These calculated values have been blurred a little, so none is exact

4H-SiC (P63mc), B on C's site next to O on C's site
functional: approximate HSE
charge-state transition level (0/+) referenced to the VBM: 2.1 eV